PbS(110) deposited on Y₂SiO₅(101̄), lattice match 2 was studied in ML-r2SCAN+rVV10, where its interface dipole barrier equals -0.25 eV.